Formula & Symmetry & Method & Highest plasma frequency [eV] \\
\hline
La-Ga-Ag compound La5Ga2Ag5 & C2/m, No. 12 & ML-DFT-r2SCAN & 2.67 \\